Ag<sub>9</sub>Se<sub>8</sub> in R3m; ML-r²SCAN+rVV10; formation energy from the elements: -0.03 eV atom⁻¹